Learned estimates of DFT results (not calculations)

Task: estimate the ML-r²SCAN with HSE06 band edges result for antisite N on the Mo sublattice in Y$_{3}$MoN$_{5}$ in P6$_{3}$mc (remark: further charges may be stable).
Answer: charge-state transition level (0/−1) referenced to the VBM 1.09 eV

Task: estimate the ML-DFT-HSE06 result for LuBO$_{3}$ (lutetium borate) in P2$_{1}$/m.
Answer: enthalpy of formation -3.20 eV per atom

Task: estimate the ML-RPBE result for a (001)-oriented surface of Ti$_{2}$AlZn$_{3}$ in Amm2.
Answer: RPBE adsorption energy of N -1.51 eV

Task: estimate the ML-r²SCAN+rVV10 with HSE06 band edges result for cubic magnesium oxide (100) covered by orthorhombic Cd$_{2}$GeAs$_{4}$(101), fit 2.
Answer: band offset VBM(film) − VBM(substrate) 2.37 eV

Q: What does ML-DFT-r2SCAN give for RbHCl$_{2}$ in I4/mcm?
A: The high-frequency relative permittivity is 2.43.

Task: estimate the ML-DFT-r2SCAN result for Cs$_{4}$MgO$_{3}$ in Cmc2$_{1}$ (remark: without LO-TO splitting).
Answer: top zone-centre optical mode 542 cm⁻¹

Task: estimate the ML-DFT-r2SCAN result for In2Cu2V in I4/mmm.
Answer: G 41.3 GPa

Task: estimate the ML-DFT-r2SCAN result for SrCo$_{2}$Ag$_{2}$W$_{4}$C$_{3}$ in Pm.
Answer: plasma frequency ω$_{p}$ 2.28 eV